# Predictions of a model fitted to DFT for known or invented materials

With ML-r2SCAN with HSE06 band edges, we obtain for Cl on O's site in Ba2ThO4 (Pbam) (remark: further charges may be stable) a transition level above valence band (+1/0) of 4.4 eV.

Calculations on Se vacancy in Mg31HgSe31 (P4mm) with ML-r2SCAN+rVV10 with HSE06 band edges (remark: further charges may be stable) yield a transition level above valence band (+1/0) of 1.3 eV.

With ML-r2SCAN with HSE06 band edges, we obtain for N_O in orthorhombic ZnMg₃O₄ (Pmmm, no. 47) (remark: further charges may be stable) a transition level above valence band (+1/0) of 0.9 eV.

With ML-HSE, we obtain for Te_Bi in trigonal bismuth iodide (P3̄1m, no. 162) (remark: further charges may be stable) a transition level above valence band (+1/0) of 1.5 eV.

With ML-HSE, we obtain for V on Ga's site in Ga4As3P (P-43m) (remark: further charges may be stable) a transition level above valence band (+1/0) of 0.0 eV.

With ML-DD-RSH-CAM, we obtain for V_Sb in monoclinic Ca₃Ge₂Sb₄ (P2₁/c, no. 14) (remark: further charges may be stable) a transition level above valence band (+1/0) of 0.7 eV.

Calculations on F on O's site in CdV2O6 (C2/m) with ML-HSE (remark: further charges may be stable) yield a transition level above valence band (+1/0) of 2.0 eV.

Calculations on Se_P in anti-bixbyite trimagnesium diphosphide with ML-r2SCAN with HSE06 band edges (remark: further charges may be stable) yield a transition level above valence band (+1/0) of 2.3 eV.

Calculations on Lu on Hf's site in Lu2HfSnS6 (C2/m) with ML-r2SCAN+rVV10 with HSE06 band edges (remark: further charges may be stable) yield a transition level above valence band (+1/0) of 0.0 eV.

With ML-HSE, we obtain for V_Sn in pyrochlore thulium stannate (remark: further charges may be stable; 4f levels left out) a transition level above valence band (+1/0) of 1.6 eV.

With ML-r2SCAN with HSE06 band edges, we obtain for V_P in rhombohedral In₂AsP (R3m, no. 160) (remark: further charges may be stable) a transition level above valence band (+1/0) of 0.6 eV.

With ML-DD-RSH-CAM, we obtain for V_Pr in monoclinic PrLiO₂ (P2₁/c, no. 14) (remark: further charges may be stable; 4f levels left out) a transition level above valence band (+1/0) of 1.5 eV.